Calculated results with some random noise added

{"formula": "ZrSiO4", "sg": "No. 141", "case": "Al_Si–V_O", "xc": "approximate HSE06 hybrid DFT", "charge-state transition level (+1/+2) referenced to the VBM [eV]": 0.35}
{"formula": "diamond cubic Si", "sg": "Fd-3m", "case": "In on Si's site next to Te on Si's site", "xc": "approximate HSE06 hybrid DFT", "binding energy Eb (In_Si′ + Te_Si^{•} → (In_Si-Te_Si)^{×}, energy cost of separating the pair) [eV]": 1.3}